Rough figures, taken from calculations and perturbed at random

formula & case & theory & remark & energy of the +3/+2 transition above the valence band top [eV] \\
\hline
4H-SiC & As on Si's site next to F on C's site & approximate HSE06 & at or just beyond a band edge in HSE06 & -0.27 \\